ML-HSE06 + spin-orbit coupling predicts that an In0.25Ga0.75As0.1875Sb0.8125/GaAsSb (93.75% Sb) heterostructure on GaSb(001) (remark: this method failed a lab check) has a conduction band offset E_c(second layer) − E_c(first layer) of 0.2 eV.

ML-HSE06 + spin-orbit coupling predicts that a ZnCdTe (18.75% Zn)/MgTe heterostructure on Zn0.375Cd0.625Te(001) (remark: this method failed a lab check) has a conduction band offset E_c(second layer) − E_c(first layer) of 0.9 eV.

ML-HSE06 + spin-orbit coupling predicts that InP/In0.375Al0.625As0.6875P0.3125 on GaAs(001) (remark: this method failed a lab check) has a conduction band offset E_c(second layer) − E_c(first layer) of 0.4 eV.

ML-HSE06 + spin-orbit coupling gives an InGaAs (81.25% In)/AlGaSb (37.5% Al) heterostructure on CdSe0.6875Te0.3125(110) (remark: this method failed a lab check) a conduction band offset E_c(second layer) − E_c(first layer) of 1.3 eV.

ML-HSE06 + spin-orbit coupling predicts that Ge/Si0.9375Ge0.0625 on GaAs(110) (remark: this method failed a lab check) has a conduction band offset E_c(second layer) − E_c(first layer) of -0.4 eV.

ML-HSE06 + spin-orbit coupling gives Al0.75Ga0.25As0.5P0.5/In0.125Al0.875As on AlP0.25Sb0.75(001) (remark: this method failed a lab check) a conduction band offset E_c(second layer) − E_c(first layer) of 0.3 eV.

ML-HSE06 + spin-orbit coupling predicts that In0.6875Al0.3125As/InAs on InAs(001) (remark: this method failed a lab check) has a conduction band offset E_c(second layer) − E_c(first layer) of -0.4 eV.

ML-HSE06 + spin-orbit coupling predicts that an InGaP (43.75% In)/SiGe (96.875% Ge) heterostructure on GaAs(001) (remark: this method failed a lab check) has a conduction band offset E_c(second layer) − E_c(first layer) of -0.2 eV.

ML-HSE06 + spin-orbit coupling predicts that a MgS0.4375Se0.375Te0.1875/GaAsSb (50% Sb) heterostructure on InP(001) (remark: this method failed a lab check) has a conduction band offset E_c(second layer) − E_c(first layer) of -0.6 eV.

ML-HSE06 + spin-orbit coupling predicts that an AlGaAs (81.25% Al)/In0.875Al0.125As0.75P0.25 heterostructure on InP(001) (remark: this method failed a lab check) has a conduction band offset E_c(second layer) − E_c(first layer) of -0.6 eV.

ML-HSE06 + spin-orbit coupling predicts that an In0.3125Ga0.6875As0.125Sb0.875/Al0.125Ga0.875As0.3125Sb0.6875 heterostructure on InP(001) (remark: this method failed a lab check) has a conduction band offset E_c(second layer) − E_c(first layer) of 0.1 eV.

ML-HSE06 + spin-orbit coupling gives a MgSSe (50% Se)/AlGaAs (62.5% Al) heterostructure on ZnSe(001) (remark: this method failed a lab check) a conduction band offset E_c(second layer) − E_c(first layer) of 0.0 eV.

ML-HSE06 + spin-orbit coupling gives a SiGe (62.5% Ge)/Ge heterostructure on Si0.5Ge0.5(110) (remark: this method failed a lab check) a conduction band offset E_c(second layer) − E_c(first layer) of 0.0 eV.

ML-HSE06 + spin-orbit coupling predicts that an InGaAs (81.25% In)/AlAsSb (12.5% Sb) heterostructure on Ge(110) (remark: this method failed a lab check) has a conduction band offset E_c(second layer) − E_c(first layer) of 0.5 eV.

ML-HSE06 + spin-orbit coupling predicts that AlP/AlAs0.9375P0.0625 on In0.25Ga0.75As(001) (remark: this method failed a lab check) has a conduction band offset E_c(second layer) − E_c(first layer) of 0.4 eV.

ML-HSE06 + spin-orbit coupling predicts that an InGaSb (6.25% In)/AlGaSb (75% Al) heterostructure on GaSb(001) (remark: this method failed a lab check) has a conduction band offset E_c(second layer) − E_c(first layer) of 0.5 eV.

ML-HSE06 + spin-orbit coupling predicts that an In0.75Ga0.25As0.8125P0.1875/In0.25Al0.5625Ga0.1875As heterostructure on MgTe(001) (remark: this method failed a lab check) has a conduction band offset E_c(second layer) − E_c(first layer) of 0.6 eV.

ML-HSE06 + spin-orbit coupling predicts that an InGaAs (68.75% In)/InGaSb (18.75% In) heterostructure on InP(001) (remark: this method failed a lab check) has a conduction band offset E_c(second layer) − E_c(first layer) of 0.8 eV.

ML-HSE06 + spin-orbit coupling gives MgSe/InAs on InP(001) (remark: this method failed a lab check) a conduction band offset E_c(second layer) − E_c(first layer) of -1.2 eV.

ML-HSE06 + spin-orbit coupling predicts that an In0.8125Al0.1875As0.5P0.5/GaP heterostructure on In0.625Al0.375As(001) (remark: this method failed a lab check) has a conduction band offset E_c(second layer) − E_c(first layer) of 0.0 eV.

ML-HSE06 + spin-orbit coupling predicts that a GaAs/ZnMgSe (87.5% Zn) heterostructure on Ge0.96875Sn0.03125(110) (remark: this method failed a lab check) has a conduction band offset E_c(second layer) − E_c(first layer) of 0.1 eV.

ML-HSE06 + spin-orbit coupling gives a SiGe (78.125% Ge)/In0.375Al0.25Ga0.375As heterostructure on GaAs(110) (remark: this method failed a lab check) a conduction band offset E_c(second layer) − E_c(first layer) of 0.0 eV.

ML-HSE06 + spin-orbit coupling predicts that an AlGaAs (12.5% Al)/InP heterostructure on In0.0625Al0.9375P(110) (remark: this method failed a lab check) has a conduction band offset E_c(second layer) − E_c(first layer) of -0.5 eV.

ML-HSE06 + spin-orbit coupling gives Mg0.0625Zn0.9375O/In0.25Al0.125Ga0.625N on Al0.1875Ga0.8125N(10−10) (remark: this method failed a lab check) a conduction band offset E_c(second layer) − E_c(first layer) of -0.2 eV.

ML-HSE06 + spin-orbit coupling predicts that a MgS/SiGe (62.5% Ge) heterostructure on Si(001) (remark: this method failed a lab check) has a conduction band offset E_c(second layer) − E_c(first layer) of -0.4 eV.

ML-HSE06 + spin-orbit coupling gives an Al0.375Ga0.625As0.5625Sb0.4375/Al0.0625Ga0.9375As0.3125Sb0.6875 heterostructure on Al0.375Ga0.625Sb(001) (remark: this method failed a lab check) a conduction band offset E_c(second layer) − E_c(first layer) of -0.1 eV.

ML-HSE06 + spin-orbit coupling predicts that an InAlSb (62.5% In)/AlSb heterostructure on InAs(001) (remark: this method failed a lab check) has a conduction band offset E_c(second layer) − E_c(first layer) of 0.2 eV.

ML-HSE06 + spin-orbit coupling gives Cd0.125Zn0.875O/In0.3125Ga0.6875N on GaN(0001) (remark: this method failed a lab check) a conduction band offset E_c(second layer) − E_c(first layer) of -0.2 eV.

ML-HSE06 + spin-orbit coupling gives an InAsP (18.75% P)/InAlP (6.25% In) heterostructure on InP(001) (remark: this method failed a lab check) a conduction band offset E_c(second layer) − E_c(first layer) of 0.4 eV.

ML-HSE06 + spin-orbit coupling gives Si0.25Ge0.75/In0.375Al0.625As0.1875P0.8125 on Si0.5Ge0.5(001) (remark: this method failed a lab check) a conduction band offset E_c(second layer) − E_c(first layer) of -0.1 eV.

ML-HSE06 + spin-orbit coupling gives Si0.375Ge0.625/Si0.875Ge0.125 on GaAs(001) (remark: this method failed a lab check) a conduction band offset E_c(second layer) − E_c(first layer) of -0.5 eV.

ML-HSE06 + spin-orbit coupling predicts that an InAsP (25% P)/AlGaAs (68.75% Al) heterostructure on InP(001) (remark: this method failed a lab check) has a conduction band offset E_c(second layer) − E_c(first layer) of 0.8 eV.